orthorhombic Hf₂N₅Pa₄ReSi₂ (space group Pmmn, no. 59) was studied in ML-r2SCANh, where its predicted band gap equals 0.00 eV.

Within ML-r²SCAN, monoclinic Cs₁₀O₂₀S₃Se₂ (space group Cm, no. 8) is found to have a predicted band gap of 3.83 eV.

Within ML-r²SCAN, Ti7Ga14CuRh7 (space group P31m) is found to have a predicted band gap of 0.00 eV.

triclinic As₆HfNa₆TiZr (space group P1, no. 1) was studied in ML-r²SCAN, where its predicted band gap equals 0.82 eV.

Within ML-r2SCAN+rVV10, Zr2Co4NiSe (space group P-3) is found to have a predicted band gap of 0.00 eV.

Within ML-r²SCAN, monoclinic Fe₂MgSc₃Zn₄ (space group P2, no. 3) is found to have a predicted band gap of 0.00 eV.

Within ML-r²SCAN, monoclinic GaGe₃Rh₄ (space group Pm, no. 6) is found to have a predicted band gap of 0.00 eV.

Within ML-r²SCAN, rhombohedral CaN₂O₂Zr₂ (space group R3̄m, no. 166) is found to have a predicted band gap of 2.19 eV.